Learned estimates of DFT results for known or invented materials

formula; method; valence offset (film less substrate) [eV]
Al₂O₃(100) [C2/m]/CuGaSe₂(101) [I-42d] heterojunction; ML-r2SCAN+rVV10 with HSE06 band edges; -2.68
GeTe(110) [Fm-3m]/AlInP₂(100) [P-4m2] [zincblende (110)] heterojunction; ML-r2SCAN+rVV10 with HSE06 band edges; 1.18
Na₃Sb(0001) [P6₃/mmc]/Ca₂SnO₄(010) [Pbam] heterojunction; ML-r2SCAN+rVV10 with HSE06 band edges; 2.92
BaSnO₃(100) [Pm-3m]/BiSe₂(100) [C2/m] heterojunction; ML-r2SCAN+rVV10 with HSE06 band edges; -2.04
AlN(0001)A [P6₃mc]/AlN(0001)A [P6₃mc] heterojunction, fit 3; ML-r2SCAN+rVV10 with HSE06 band edges; -0.01
RbHgF₃(100) [Pm-3m]/CdS(11-20) [P6₃mc] heterojunction; ML-r2SCAN+rVV10 with HSE06 band edges; -0.76
InGaP₂(112) [P-4m2] [zincblende (110)]/SrN₂O₆(100) [Pa-3] heterojunction; ML-r2SCAN+rVV10 with HSE06 band edges; 4.30
Li₃P(0001) [P6₃/mmc]/BaNiF₆(11-20) [R-3m] heterojunction; ML-r2SCAN+rVV10 with HSE06 band edges; 3.19